Rough figures, taken from calculations and perturbed at random.

When Cl as an interstitial at the interface of Si0.75Ge0.25 on Si(001) (1.69×10¹⁴ per cm²) (remark: the alloy is an ordered stand-in) is treated with approximate r2SCAN meta-GGA, the energy of segregation from the silicon interior to the interface is about -0.15 eV.
In approximate r2SCAN meta-GGA, the energy of segregation from the germanium interior to the interface associated with substitutional Te on Ge or Si sites at the Si0.5Ge0.5/Ge(001) interface (0.78×10¹⁴/cm²) (remark: the alloy is an ordered stand-in) is about -0.1 eV.
The approximate r2SCAN meta-GGA number for the ΔE_seg (Si0.75Ge0.25 bulk → interface) of substitutional Zn on Ge or Si sites at the Si0.75Ge0.25/Si(110) interface (1.19×10¹⁴/cm²) (remark: the alloy is an ordered stand-in) is about 0.0 eV.
In the approximate r2SCAN meta-GGA description of interfacial Zn occupying Ga or In lattice sites in the In0.5Ga0.5As/InP(001) heterostructure (0.72×10¹⁴/cm²), the ΔE_seg (In0.5Ga0.5As bulk → interface) is about 0.1 eV.
The predicted energy of segregation from the silicon interior to the interface for Sn in place of Ge or Si at the interface of Ge on Si(110) (0.8×10¹⁴ per cm²), using approximate r2SCAN meta-GGA, is 0.00 eV.
The approximate HSE06 hybrid DFT data give the ΔE_seg (Si0.5Ge0.5 bulk → interface) for substitutional C on Ge or Si sites at the Si0.5Ge0.5/Si(110) interface (1.19×10¹⁴/cm²) (remark: the alloy is an ordered stand-in) as -0.1 eV.
With the approximate r2SCAN meta-GGA functional, the energy of segregation from the germanium interior to the interface for the GaAs/Ge(001) heterojunction with Te replacing an interfacial Ge atom (1.55×10¹⁴/cm²) works out to -0.2 eV.
Density functional theory with approximate r2SCAN meta-GGA puts the ΔE_seg (Al0.25Ga0.75N bulk → interface) for substitutional C on the N site at the Al0.25Ga0.75N/GaN(0001) interface (2.85×10¹⁴/cm²) at about -0.40 eV.
